Estimated by a model fitted to DFT

According to estimated HSE06, a nearest-neighbor pair of interstitial Ga and Sn at a Ga site in β-Ga2O3 (remark: shallow levels aren't counted) has a thermodynamic charge transition level (+2/0) from the valence band of 4.18 eV.
According to surrogate HSE06, the Ta-on-Hf substitution next to the C interstitial in monoclinic HfO2 has a neutral binding energy of 1.69 eV.
At the ML-predicted HSE06 level, a complex of iron replacing an aluminum atom and sodium at an aluminum site in α-Al2O3 (remark: shallow levels aren't counted) shows a transition level above valence band (-2/-3) of 5.34 eV.
According to estimated HSE06, Al on the C site paired with an extra, interstitial N atom in diamond has a fixed-charge binding energy for Al_C(+1) + N_i(+1) → Al_C–N_i(+2) of 2.41 eV.
At the ML-estimated HSE06 level, Mg on the Ca sublattice adjacent to the Mg_Ca substitutional defect in CaF2 [Fm-3m] shows a neutral binding energy of 0.16 eV.
According to estimated HSE06, the Zn vacancy and one Cd atom in place of a host Zn atom side by side in wurtzite ZnO has a neutral complex dissociation energy of 0.45 eV.
According to surrogate HSE06, an O interstitial beside a Mn interstitial in Si-I has an association energy for Mn_i(+1) + O_i(0) → Mn_i–O_i(+1) of 0.83 eV.
According to ML-predicted HSE06, Ga on In's site next to a vacancy of Zn in InGaZnO4 [P2/m] (an ordered alloy) (remark: shallow levels aren't counted) has a transition level above valence band (+2/+1) of 0.18 eV.
According to surrogate HSE06, the B_Ge-C_i pair in alpha-Ge has a fixed-charge binding energy for B_Ge(-1) + C_i(0) → B_Ge–C_i(-1) of 0.95 eV.
At the ML-HSE06 level, interstitial O paired with I on the O sublattice at nearest-neighbour distance in bixbyite Y2O3 (remark: shallow levels aren't counted) shows a +4/+3 charge-state transition energy above the VBM of 0.02 eV.
At the ML-predicted HSE06 level, a single Si atom replacing B adjacent to substitutional P on the B site in h-BN [P63/mmc] shows a charge-conserving binding energy for P_B(0) + Si_B(+1) → P_B–Si_B(+1) of 1.01 eV.
According to ML-estimated HSE06, a Sb_Ge substitution next to substitutional W on the Ge sublattice in rutile GeO2 (remark: shallow levels aren't counted) has a +2/+1 transition level relative to the CBM (downward) of 0.88 eV.
At the ML-predicted HSE06 level, a nearest-neighbor pair of substitutional yttrium on the gallium sublattice and an In_Ga substitution in wurtzite GaN shows a fixed-charge binding energy for In_Ga(0) + Y_Ga(0) → In_Ga–Y_Ga(0) of -0.05 eV.
According to ML-estimated HSE06, diffusing Pd interstitials in charge state +2 in YF3 (orthorhombic) has a long-range migration barrier of 1.79 eV.
At the estimated HSE06 level, P substituting for O with a single Ti atom replacing Mg as its nearest neighbour in B1 MgO shows an energy released by the reaction P_O(+1) + Ti_Mg(+2) → P_O–Ti_Mg(+3) of -0.34 eV.
At the surrogate r2SCAN level, F on interstitial sites in fcc Ir shows a kinetic barrier to long-range diffusion of 1.18 eV.